Estimated by a model fitted to DFT

Compound	Functional	Remark	Work of separation (WoS) [J/m2]
P4_2/mnm TaO2(110) on P-3m1 CaZn2As2(0001)	ML-r2SCAN+rVV10	this method failed a lab check: work of separation	0.99